* C₁₀H₅Cl₂BrO₂ (space group P-1): ML-r²SCAN+rVV10 shifted to the HSE06 gap direct absorption edge (α = 1 μm⁻¹) 3.86 eV
* Sn5O2(VO4)2 (space group P-1): ML-r²SCAN shifted to the HSE06 gap direct absorption edge (α = 1 μm⁻¹) 2.41 eV
* NaMo₆Cl₁₃ (space group P-1): ML-r²SCAN+U+rVV10 shifted to the HSE06 gap direct absorption edge (α = 1 μm⁻¹) 3.66 eV
* Ba₃Ca₃CoMo₃O₁₅ (space group P2₁): ML-r²SCAN+U shifted to the HSE06 gap direct absorption edge (α = 1 μm⁻¹) 1.77 eV
* CaBiAgTeSe₂ (space group Cmcm): ML-r²SCAN+rVV10 shifted to the HSE06 gap direct absorption edge (α = 1 μm⁻¹) 1.65 eV
* TiNb₄O₁₂ (space group P1): ML-r²SCAN+U shifted to the HSE06 gap direct absorption edge (α = 1 μm⁻¹) 4.19 eV
* K₄Sr₃Ti₄O₁₃ (space group R-3m): ML-r²SCAN shifted to the HSE06 gap direct absorption edge (α = 1 μm⁻¹) 5.46 eV
* Zn₂SiTe₄ (space group I-42m): ML-r²SCAN shifted to the HSE06 gap direct absorption edge (α = 1 μm⁻¹) 2.50 eV
* Rb₂Co₂O₃ (space group Pnma): ML-r²SCAN+U shifted to the HSE06 gap direct absorption edge (α = 1 μm⁻¹) 3.47 eV
* ZnHf(SO₄)₃ (space group R3c): ML-r²SCAN shifted to the HSE06 gap direct absorption edge (α = 1 μm⁻¹) 6.73 eV
* Mg₄BiO(PO₄)₃ (space group P2₁/m): ML-r²SCAN shifted to the HSE06 gap direct absorption edge (α = 1 μm⁻¹) 5.72 eV
* K₃Mg₃Ga₄Ag₃Se₁₂ (space group P2₁/c): ML-r²SCAN+rVV10 shifted to the HSE06 gap direct absorption edge (α = 1 μm⁻¹) 2.64 eV